Machine-learning estimates, not calculations

| Formula | Theory | Remark | Result |
|---|---|---|---|
| tetragonal Ba2ZrO4(001)/wurtz-stannite AgCd2GaS4(100) stack | ML-r2SCAN+rVV10 | - | work of separation per unit area 0.76 J/m^2 |
| Zr(0001) in contact with ruthenium diboride-type OsB2(110) | ML-r2SCAN+rVV10 | this method has passed no lab check, and failed one on pairs that react | interface separation energy 5.07 J/m^2 |
| hexagonal NbAu2(11-20)/fcc Au(110) stack | ML-r2SCAN+rVV10 | - | work of separation per unit area 2.85 J/m^2 |
| orthorhombic Pd3Te2(010)/trigonal Ho2O2Se(01-11) stack | ML-r2SCAN+rVV10 | this method failed a lab check: work of separation | work of separation per unit area 0.94 J/m^2 |
| hexagonal NiSb(10-11)/hexagonal TaSi2(10-10) stack | ML-r2SCAN+rVV10 | - | work of separation per unit area 3.16 J/m^2 |
| Zn(0001) on CeO2(111) (fluorite structure) | ML-r2SCAN+rVV10 | this method failed a lab check: a work of adhesion's change between two substrates | interface separation energy 1.07 J/m^2 |
| tetragonal PbTiO3(100)/cubic Rb2O(110) stack | ML-r2SCAN+rVV10 | - | work of separation per unit area 1.65 J/m^2 |
| cubic TiN(100)/MAX-phase Zr2InN(0001) stack | ML-r2SCAN+rVV10 | - | work of separation per unit area 2.96 J/m^2 |